ML-r2SCAN with HSE06's shift predicts that amorphous Ni47Te41Ti12 oxide (remark: a learned potential made the glass; this method failed a lab check) has an estimated optical band gap (Tauc) of 3.68 eV.

ML-r2SCAN with HSE06's shift predicts that melt-quenched amorphous Zr–La–Nb–O (23.1 at.% Zr, 5.7 at.% La, 4.7 at.% Nb and 66.5 at.% O) (remark: a learned potential made the glass; this method failed a lab check) has an estimated optical band gap (Tauc) of 4.63 eV.